Estimates for ideal, clean interfaces

Task: estimate the ML-predicted r²SCAN+rVV10 result for the cubic Ag (110)/rhombohedral KSmS$_{2}$ (10-14) interface (remark: this method failed a lab check: work of separation).
Answer: work of separation 0.91 J/m²

Q: What does ML-predicted r²SCAN+rVV10 give for I41/amd Sn(110) on P63mc CdSe(10-10) (remark: this method failed a lab check: work of separation)?
A: The work of separation is 0.58 J/m².

Task: estimate the ML-predicted r²SCAN+rVV10 result for the cubic YP (100)/cubic MnO (100) interface (remark: this method failed a lab check: work of separation).
Answer: work of separation 1 J/m²

Q: What does ML-predicted r²SCAN+rVV10 give for the cubic AlAs (110)/tetragonal AgAlS$_{2}$ (101) interface?
A: The work of separation is 0.71 J/m².

Task: estimate the ML-predicted r²SCAN+rVV10 result for the hexagonal Ti$_{2}$AlC (0001)/cubic Nb (111) interface.
Answer: work of separation 3.86 J/m²

Q: What does ML-predicted r²SCAN+rVV10 give for the orthorhombic YSi (010)/rhombohedral PtTe (0001) interface?
A: The work of separation is 1.51 J/m².

Q: What does ML-predicted r²SCAN+rVV10 give for the hexagonal Ti (0001)/hexagonal Re (0001) interface?
A: The work of separation is 5.58 J/m².

Q: What does ML-predicted r²SCAN+rVV10 give for the cubic YZn (111)/rhombohedral CuCrO$_{2}$ (11-20) interface (remark: this method failed a lab check: work of separation)?
A: The work of separation is 3 J/m².

Task: estimate the ML-predicted r²SCAN+rVV10 result for the tetragonal NbIr (101)/cubic TiRu (111) interface.
Answer: work of separation 4.38 J/m²

Q: What does ML-predicted r²SCAN+rVV10 give for Pm-3m ThTe(110) on Cmc21 HfGeTe4(010) (remark: this method failed a lab check: work of separation)?
A: The work of separation is 0.92 J/m².

Q: What does ML-predicted r²SCAN+rVV10 give for the trigonal GeO$_{2}$ (10-10)/cubic AlAs (110) interface?
A: The work of separation is 2.27 J/m².

Task: estimate the ML-predicted r²SCAN+rVV10 result for the cubic CuAu$_{3}$ (100)/orthorhombic CrB$_{4}$ (100) interface.
Answer: work of separation 3.42 J/m²

Q: What does ML-predicted r²SCAN+rVV10 give for the tetragonal Ti$_{5}$Se$_{4}$ (100)/tetragonal AgYTe$_{2}$ (001) interface (remark: this method failed a lab check: work of separation)?
A: The work of separation is 0.57 J/m².

Q: What does ML-predicted r²SCAN+rVV10 give for Sn(100) on Mg-ended MgB2(0001) (aluminium diboride structure) (remark: this method has passed no lab check, and failed one on pairs that react)?
A: The work of separation is 1.61 J/m².

Q: What does ML-predicted r²SCAN+rVV10 give for Fm-3m Ni(110) on P63/mmc Ti(0001)?
A: The work of separation is 5.8 J/m².

Q: What does ML-predicted r²SCAN+rVV10 give for the hexagonal Tc (10-11)/hexagonal CaAgAs (10-10) interface (remark: this method failed a lab check: work of separation)?
A: The work of separation is 2.77 J/m².

Task: estimate the ML-predicted r²SCAN+rVV10 result for AgMg (110) on a TiO$_{2}$ (110) (rutile structure) substrate (remark: this method failed a lab check: a work of adhesion's change between two substrates).
Answer: work of separation 1.62 J/m²

Q: What does ML-predicted r²SCAN+rVV10 give for I41/amd WB(001) on Pnma NiSi(111)?
A: The work of separation is 3.63 J/m².

Task: estimate the ML-predicted r²SCAN+rVV10 result for the cubic Nb$_{3}$Au (100)/cubic NaF (100) interface (remark: this method failed a lab check: work of separation).
Answer: work of separation 0.79 J/m²

Q: What does ML-predicted r²SCAN+rVV10 give for the orthorhombic NbB (111)/cubic SrSe (100) interface (remark: this method failed a lab check: work of separation)?
A: The work of separation is 1.16 J/m².

Task: estimate the ML-predicted r²SCAN+rVV10 result for the cubic CaO (100)/orthorhombic P (010) interface.
Answer: work of separation 0.44 J/m²

Q: What does ML-predicted r²SCAN+rVV10 give for the orthorhombic LaInO$_{3}$ (100)/orthorhombic LaLuO$_{3}$ (100) interface?
A: The work of separation is 2.75 J/m².

Task: estimate the ML-predicted r²SCAN+rVV10 result for the cubic Nb (110)/tetragonal CoF$_{2}$ (100) interface (remark: this method failed a lab check: work of separation).
Answer: work of separation 2.55 J/m²

Q: What does ML-predicted r²SCAN+rVV10 give for P63/mmc Pt2B(0001) on I41/amd TbPO4(110) (remark: this method failed a lab check: work of separation)?
A: The work of separation is 1.06 J/m².

Task: estimate the ML-predicted r²SCAN+rVV10 result for the cubic ZnGa$_{2}$O$_{4}$ (100)/trigonal Te (10-10) interface.
Answer: work of separation 0.46 J/m²

Q: What does ML-predicted r²SCAN+rVV10 give for the tetragonal Dy$_{2}$O$_{2}$Te (103)/rhombohedral SnSb$_{2}$Te$_{4}$ (0001) interface?
A: The work of separation is 0.34 J/m².

Task: estimate the ML-predicted r²SCAN+rVV10 result for the trigonal MgBr$_{2}$ (0001)/cubic AlP (100) interface.
Answer: work of separation 0.2 J/m²

Task: estimate the ML-predicted r²SCAN+rVV10 result for the cubic YPt$_{2}$ (111)/cubic YRh$_{2}$ (111) interface.
Answer: work of separation 4.4 J/m²

Q: What does ML-predicted r²SCAN+rVV10 give for the rhombohedral GaF$_{3}$ (01-12)/tetragonal HfO$_{2}$ (001) interface?
A: The work of separation is 2.04 J/m².

Task: estimate the ML-predicted r²SCAN+rVV10 result for the orthorhombic Ni$_{2}$Si (001)/orthorhombic AgCuS (010) interface (remark: this method failed a lab check: work of separation).
Answer: work of separation 1.98 J/m²

Q: What does ML-predicted r²SCAN+rVV10 give for R-3m Bi(0001) on Im-3m Cs(111)?
A: The work of separation is 0.48 J/m².

Q: What does ML-predicted r²SCAN+rVV10 give for Fm-3m Cu(100) on R-3 CaSnO3(10-14) (remark: this method failed a lab check: work of separation)?
A: The work of separation is 1.24 J/m².